# Learned estimates of DFT results for known or invented materials

Q: What does ML-r2SCAN with spin–orbit coupling give for orthorhombic rubidium niobium oxide RbNbO3 (Cmcm, No. 63)?
A: The valence spin splitting coefficient α is 0.0000 eV Å.

Q: What does ML-r2SCAN with spin–orbit coupling give for monoclinic rubidium yttrium scandium oxide Rb3Y2ScO6 (C2/m, No. 12)?
A: The valence spin splitting coefficient α is 0.0000 eV Å.

Task: estimate the ML-r2SCAN with spin–orbit coupling result for monoclinic PbHfGeO5 (C2/c, No. 15).
Answer: valence spin splitting coefficient α 0.0000 eV Å

Q: What does ML-r2SCAN with spin–orbit coupling give for monoclinic strontium scandium chloride Sr2ScCl7 (P2_1/c, No. 14)?
A: The valence spin splitting coefficient α is 0.0000 eV Å.

Q: What does ML-r2SCAN with spin–orbit coupling give for rhombohedral Sr6RhP2I3 (R3, No. 146)?
A: The valence spin splitting coefficient α is 0.1215 eV Å.

Task: estimate the ML-r2SCAN with spin–orbit coupling result for hexagonal francium potassium antimonide Fr2KSb (P6_3/mmc, No. 194).
Answer: valence spin splitting coefficient α 0.0000 eV Å

Task: estimate the ML-r2SCAN with spin–orbit coupling result for monoclinic C6H12Br2O6P2Zn2 (P2_1/c, No. 14).
Answer: valence spin splitting coefficient α 0.0000 eV Å

Task: estimate the ML-r2SCAN with spin–orbit coupling result for AlF3 (Pnma).
Answer: valence spin splitting coefficient α 0.0000 eV Å